Neural-network predictions for possibly hypothetical materials

Mn12FeCu3Se24 (I41/amd); ML-DFT (r2SCAN); ħω_p (r²SCAN): 1.86 eV
Ca5Bi4Y15AsSe15 (P4/mmm, no. 123); ML-r2SCAN+rVV10, from the Fermi surface; average plasma frequency: 3.83 eV
Pb2FePr (P4/nmm, no. 129); ML-r2SCAN+rVV10; free-carrier plasma frequency: 3.66 eV
LaRh2Sb2 (R32); ML-DFT (r2SCAN); free-carrier plasma frequency: 2.95 eV
ZnPd2 (I4/mmm, no. 139); ML-DFT (r2SCAN); free-carrier plasma frequency: 6.77 eV
Pd31Se3O3 (Cm); ML-DFT (r2SCAN); free-carrier plasma frequency: 2.17 eV
Cu2CeLiSe2 (P-3m1, no. 164); ML-DFT (r2SCAN); free-carrier plasma frequency: 1.11 eV
Pd18Sn15Sm (Pm, no. 6); ML-DFT (r2SCAN); free-carrier plasma frequency: 3.82 eV
Y6GeSe2S3 (P1, no. 1); ML-DFT (r2SCAN); free-carrier plasma frequency: 3.88 eV
Bi12In2CdLa6 (P4mm, no. 99); ML-r2SCAN+rVV10; free-carrier plasma frequency: 3.99 eV
PtPd4Zr (F-43m, no. 216); ML-DFT (r2SCAN); free-carrier plasma frequency: 4.00 eV
Pd6CoMo2 (Fmmm, no. 69); ML-DFT (r2SCAN); free-carrier plasma frequency: 4.12 eV
Ba2La2Ag3 (P-1); ML-DFT (r2SCAN); free-carrier plasma frequency: 2.01 eV
BiCa4Se2 (Cmcm, no. 63); ML-r2SCAN+rVV10; free-carrier plasma frequency: 0.79 eV
V48Si7P8Pb (C2/m, no. 12); ML-DFT (r2SCAN); free-carrier plasma frequency: 1.98 eV
Pa6Dy6LiSe9S8 (C2/m, no. 12); ML-DFT (r2SCAN); free-carrier plasma frequency: 1.46 eV
Bi14V3NbC9 (C2, no. 5); ML-DFT (r2SCAN); free-carrier plasma frequency: 2.99 eV
Al5Fe3La2 (C2, no. 5); ML-DFT (r2SCAN); free-carrier plasma frequency: 1.63 eV
Cu3SrS4 (P-31m, no. 162); ML-DFT (r2SCAN); free-carrier plasma frequency: 2.64 eV
Ir2TaScLa (I4mm, no. 107); ML-DFT (r2SCAN); free-carrier plasma frequency: 3.40 eV
La4RhIrAu2 (P2/m); ML-DFT (r2SCAN); ħω_p (r²SCAN): 3.56 eV
Ni4Zr3Ge2As2 (Immm, no. 71); ML-DFT (r2SCAN); free-carrier plasma frequency: 2.19 eV
Ru3TiTa6 (Immm, no. 71); ML-DFT (r2SCAN); free-carrier plasma frequency: 3.98 eV
CuAg2 (Pnma, no. 62); ML-DFT (r2SCAN); free-carrier plasma frequency: 7.98 eV